Machine-learning estimates, not calculations

GaN, nearest-neighbor C_N–F_N pair
functional: ML-HSE06
remark: shallow levels aren't counted
(−1/+1) charge transition level above the VBM: 3.03 eV